Machine-learning estimates, not calculations

{"formula": "Fm-3m Ag(100) on P63/mmc SrIn2P2(0001)", "xc": "ML-r²SCAN+rVV10", "remark": "this method failed a lab check: work of separation", "work per unit area to separate the interface into two free surfaces [J/m2]": 1.93}
{"formula": "P63/mmc AlTi4N3(0001) on Pm-3m NdZn(111)", "xc": "ML-r²SCAN+rVV10", "work per unit area to separate the interface into two free surfaces [J/m2]": 3.23}
{"formula": "BAs (110) on HoAuSn (110)", "xc": "ML-r²SCAN+rVV10", "work per unit area to separate the interface into two free surfaces [J/m2]": 1.78}
{"formula": "Pb (110) on t-HfO2 (100)", "xc": "ML-r²SCAN+rVV10", "remark": "this method failed a lab check: work of separation", "work per unit area to separate the interface into two free surfaces [J/m2]": 0.7}
{"formula": "Ti (0001) on Ru (10-11)", "xc": "ML-r²SCAN+rVV10", "work per unit area to separate the interface into two free surfaces [J/m2]": 6.38}
{"formula": "TiGa3 (112) on HfO2 (010) (Pbca)", "xc": "ML-r²SCAN+rVV10", "remark": "this method failed a lab check: work of separation", "work per unit area to separate the interface into two free surfaces [J/m2]": 1.86}
{"formula": "PdCu3 (100) on Ca3Ti2O7 (110)", "xc": "ML-r²SCAN+rVV10", "remark": "this method failed a lab check: work of separation", "work per unit area to separate the interface into two free surfaces [J/m2]": 1.06}
{"formula": "Fm-3m Pd(100) on P42/n Zr3Ge(100)", "xc": "ML-r²SCAN+rVV10", "work per unit area to separate the interface into two free surfaces [J/m2]": 4.72}